Formula, Symmetry, Functional, Result
Tm2Si2O7 (thulium disilicate), P41212, ML-r2SCAN shifted to the HSE06 gap, refractive index at 589 nm 1.77
CoZn2O4, I-42d, ML-r2SCAN+U, largest atomic moment 2.92 μB
CuAcBaTe2S, Cmcm, ML-r2SCAN+rVV10 shifted to the HSE06 gap, direct absorption at 589 nm 0.5 per μm
Ba2MgCu4Sb3, P-4m2, ML-r2SCAN, elastic constant (C11) 105 GPa